Rough figures, taken from calculations and perturbed at random

1. α-Al2O3, nearest-neighbour pair of one Cl atom in place of a host O atom and Mg substituting for Al: approximate HSE06 (remark: Cl_O–Mg_Al(-2) has rearranged away from the named sites; the host may rearrange around Cl_O–Mg_Al(-2); at or just beyond a band edge in HSE06) 0/-2 charge-state transition energy above the VBM 8.46 eV